In place of calculations or measurements, all entries below give a machine-learned model's estimate of what the named method would yield. Some random noise has been added.

Applied to interstitial C trapped by a complex of one vacancy and two C on adjoining lattice sites in Ge (Fd-3m), ML-estimated HSE06 gives the trapping energy (energy released when the neutral cluster binds one more neutral interstitial) as about 4.85 eV.
[ML-estimated HSE06] The neutral binding energy (referenced to the two isolated neutral defects, positive if pairing is favoured) for Bi substituting for Si in the first coordination shell of the Si vacancy in SiGe (F-43m) is 1.9 eV.
According to ML-estimated HSE06, the binding energy for a single In atom replacing Si next to one Be atom in place of a host Si atom in Si (remark: all defects neutral) equals about 0.89 eV.
Note that the ML-estimated HSE06 binding energy (energy released when two neutral defects form a neutral pair) for In occupying one Ge site paired with a single S interstitial at nearest-neighbour distance in SiGe is 0.62 eV.
Property: pairwise binding energy; system: substitutional Be and a single B atom replacing Ge on neighbouring sites in Ge (Fd-3m) (remark: all defects neutral); ML-estimated HSE06 value: about -0.1 eV.
In the case of a pair of adjacent defects in germanium comprising the N interstitial and Cl at a site normally held by Ge, the neutral-pair binding energy from ML-estimated HSE06 is 1.9 eV.
Within the ML-estimated HSE06 approximation, the total cluster binding energy for a vacancy whose nearest neighbours include three C and one Zn in Ge (remark: all defects neutral) takes the value 1.33 eV.
The ML-estimated HSE06 data give the association energy (energy released on pairing, with all species neutral) for germanium containing a substitutional Mn atom and Br substituting for Ge as nearest neighbours as about 1.9 eV.
System: a complex of one Co atom in place of a host Ge atom and the Ba_Si substitutional defect at nearest-neighbour separation in SiGe; functional: ML-estimated HSE06; pair binding energy (energy of the isolated neutral defects minus that of the neutral pair): 1.44 eV.
The ML-estimated HSE06 result for the capture energy (drop in energy on adding one neutral interstitial to the neutral cluster) of a cluster of three Zn substituted next to a vacancy in silicon with one F atom in an interstitial position attached is 3.07 eV.
Q: What is the ML-estimated HSE06 pair binding energy for the nearest-neighbour configuration of an interstitial Au atom and O on the Si sublattice in SiGe (remark: all defects neutral)? A: 2.18 eV.
